Approximate values: calculated results with some random noise added.

The approximate r2SCAN functional places the lowest energy found relative to the nearest pair (charge -1, 3.55 Å apart) for F replacing O next to Sr replacing Hf (F(O)–Sr(Hf)) in ordered Hf₀.₅Zr₀.₅O₂ (#7, ordered mixed crystal) at about 0.2 eV.
Approximate r2SCAN puts the lowest energy found relative to the nearest pair (charge +1, 2.52 Å apart) for N on C's site next to Sn on C's site in C (Fd-3m) at 1.9 eV.
Our approximate r2SCAN estimate of the lowest energy found relative to the nearest pair (charge 0, 5.06 Å apart) for Cl replacing S next to Nb replacing W (Cl(S)–Nb(W)) in 2H-WS₂ is about 0.33 eV.
Approximate r2SCAN puts the lowest energy found relative to the nearest pair (charge 0, 4.21 Å apart) for Ga replacing Mg next to Na replacing Mg (Ga(Mg)–Na(Mg)) in rock-salt MgO at about 0.08 eV.
For a substitutional B dopant next to a substitutional Sb dopant (B(Ge)–Sb(Ge)) in diamond-cubic Ge, we find the approximate r2SCAN lowest energy found relative to the nearest pair (charge 0, 4.01 Å apart) to be about 0.1 eV.
Based on approximate r2SCAN, the lowest energy found relative to the nearest pair (charge +2, 3.56 Å apart) for F replacing O next to Hf replacing Al (F(O)–Hf(Al)) in α-Al₂O₃ (#167) is estimated at -0.18 eV.
